Surrogate-model predictions for materials that may not exist (not simulated directly)

Na3InP2 [No. 64] | ML-HSE | estimated band-gap energy 1.62 eV
CaSi2O5 [Pbam], (110) surface | ML-r²SCAN | specific surface energy 1.18 J/m2